crystal & symmetry & functional & remark & result \\
\hline
CuHgF4 & I4/mcm, no. 140 & ML-r2SCAN & - & mean electron mass 0.61 electron masses \\
amorphous Hf89Al6Zr5 oxide & - & ML-r²SCAN with HSE06's shift & a learned potential made the glass; this method failed a lab check & predicted Tauc gap 5.44 eV \\